These calculated values have been blurred a little, so none is exact

Formula & Space group & Case & Functional & Remark & Result \\
\hline
zincite (ZnO) & - & first-neighbour pair formed by a single Ag atom replacing Zn and one S atom in place of a host O atom & approximate HSE06 & - & ε(0/-1) referenced to the valence band edge 1.42 eV \\
zinc-blende SiGe & F-43m & nearest-neighbour configuration of a vacancy on the Si sublattice and a single B atom replacing Ge, an ordered alloy & approximate HSE06 & - & +1/0 charge-state transition energy above the VBM -0.27 eV \\
monoclinic HfO2 & P21/c & Ta occupying one Hf site with the Sr_Hf substitutional defect as its nearest neighbour & approximate HSE06 & the host may rearrange around Sr_Hf–Ta_Hf(+1) & transition level above valence band (+1/0) 1.54 eV \\
α-Al2O3 & - & F atom occupying an O site paired with a missing Al atom & approximate HSE06 & - & 0/-1 level, VBM-referenced 0.96 eV \\
diamond (C) & - & one O atom in place of a host C atom in the first coordination shell of the C vacancy & approximate HSE06 & - & energy of the 0/-1 transition above the valence band top 3 eV \\
β-Ga2O3 & - & Mg on Ga's site & approximate HSE06 & - & transition level for +1/0 relative to the VBM 0.48 eV \\
rock-salt MgO & - & Al on the Mg site next to a B atom occupying a Mg site & approximate HSE06 & Al_Mg–B_Mg can rearrange into a lower defect & transition level above valence band (+2/+1) 5.07 eV \\
rutile GeO2 & - & F-on-O substitution next to N on the O sublattice & approximate HSE06 & F_O–N_O(+6) may not be converged; F_O–N_O(+4) may not be converged; the host may rearrange around F_O–N_O(+6) & +6/+4 charge-state transition energy above the VBM 0.27 eV \\
bixbyite Sc2O3 & - & H atom at an interstitial site & approximate HSE06 & - & transition level above valence band (+1/-1) 4.1 eV \\
bulk hexagonal BN & - & B substituting for N with the B_N substitutional defect as its nearest neighbour & approximate HSE06 & - & (0/-1) level measured from the valence band maximum 4 eV \\
m-ZrO2 & - & V_O vacancy beside Ta at a Zr site & approximate HSE06 & - & ε(+1/0) − E_V 4.15 eV \\
4H-SiC & - & Ga occupying one Si site paired with Ga occupying one Si site at nearest-neighbour distance & approximate HSE06 & - & 0/-1 ionization level above the VBM -0.09 eV \\
hafnon (HfSiO4) & - & N substituting for O next to N in place of one O atom & approximate HSE06 & - & ε(0/-2) referenced to the valence band edge 3.98 eV \\
HfZrO4 & Pc & single C atom replacing O directly beside Al on the Zr sublattice, an ordered alloy & approximate HSE06 & the host may rearrange around Al_Zr–C_O(+5); Al_Zr–C_O(+5) may not be converged & ε(+5/+3) − E_V 2.35 eV \\
zinc-blende InP & - & gallium atom occupying a phosphorus site & approximate HSE06 & - & thermodynamic charge transition level (0/-1) from the valence band 0.8 eV \\
rutile SnO2 & P42/mnm & Al substituting for Sn paired with an In atom occupying a Sn site & approximate HSE06 & - & position of the 0/-1 level above the VBM 0.84 eV \\